Rh (Im-3m), dilute Cu solute | ML-r2SCAN | heat of solution ΔH_sol from the pure element 0.27 eV
W (Pm-3n), dilute Ag solute | ML-r2SCAN | heat of solution ΔH_sol from the pure element 2.36 eV
Zr (No. 194), Hf at infinite dilution | ML-r2SCAN | heat of solution ΔH_sol from the pure element 0.12 eV
Hf (No. 194), W at infinite dilution | ML-r2SCAN | heat of solution ΔH_sol from the pure element 1.38 eV
Ru (P63/mmc), dilute Cu solute | ML-r2SCAN | heat of solution ΔH_sol from the pure element 0.90 eV
bct In, Ru at infinite dilution | ML-r2SCAN | heat of solution ΔH_sol from the pure element 1.27 eV
Sc (Im-3m), dilute Co solute | ML-r2SCAN | heat of solution ΔH_sol from the pure element 0.28 eV
Cu (Fm-3m), dilute Al solute | ML-r2SCAN | heat of solution ΔH_sol from the pure element -0.76 eV
C (No. 194), Mn at infinite dilution | ML-r²SCAN+rVV10 | heat of solution ΔH_sol from the pure element 5.04 eV
Pd (No. 225), W at infinite dilution | ML-r2SCAN | heat of solution ΔH_sol from the pure element -0.84 eV
Be (No. 139), Si at infinite dilution | ML-r2SCAN | heat of solution ΔH_sol from the pure element 0.94 eV
Co (No. 229), Bi at infinite dilution | ML-r2SCAN | heat of solution ΔH_sol from the pure element 2.67 eV
Bi-II, Sn at infinite dilution | ML-r²SCAN+rVV10 | heat of solution ΔH_sol from the pure element 0.20 eV
bcc Cr, Fe at infinite dilution | ML-r2SCAN | heat of solution ΔH_sol from the pure element 0.59 eV
Zn (P63/mmc), dilute Sc solute | ML-r2SCAN | heat of solution ΔH_sol from the pure element -0.84 eV
Ir (No. 225), Ca at infinite dilution | ML-r2SCAN | heat of solution ΔH_sol from the pure element 0.84 eV
Mn (No. 213), Si at infinite dilution | ML-r2SCAN | heat of solution ΔH_sol from the pure element -0.84 eV
face-centered cubic Ag, Ni at infinite dilution | ML-r2SCAN | heat of solution ΔH_sol from the pure element 0.94 eV
Si (No. 229), Sb at infinite dilution | ML-r2SCAN | heat of solution ΔH_sol from the pure element 1.27 eV
fcc Ni, Pd at infinite dilution | ML-r2SCAN | heat of solution ΔH_sol from the pure element 0.34 eV